Estimates for ideal, clean interfaces

compound  functional  remark  work of separation [J m⁻²]
Fm-3m Cu(110) on P63/mmc MoS2(0001)  ML-predicted r²SCAN+rVV10  this method failed a lab check: work of separation  1.2